Formula	Symmetry	Theory	Result
Bi3Cl16F8Sb3	P2_1/m	ML-r2SCAN+rVV10	second-order elastic constant C33 31 GPa
AlIrPtTi	I-4m2	ML-r2SCAN	spectral position of the reflectivity minimum 566 nm